Estimates, from a fitted model

ML-estimated melting point [K]
Eu7Pd3 | 1000
KCaBrCl2 | 950
Al2GaNO6 | 1400
Hf2Sn | 2200
EuMg | 980
Mn7C | 1500
Li3C | 990
K2HoSn4Br13 | 620
Sb3S4 | 820
KCaBr3 | 920
I3OV | 630
ScI3 [C2/m] | 980
SbI5 | 420
EuFeI5 | 740
Cs2BiCl5 | 870
Sb7Pt3 | 1400
GaIr2 | 1700
PtRh2Se3I | 1200
Rb9La3C2F20 | 970
GdSi2 | 1800
CsP2 | 950
Co2Sb | 1300
Hg7.5Sb0.4As3.6Br6 | 580
Sr2PBr [R-3m] | 1700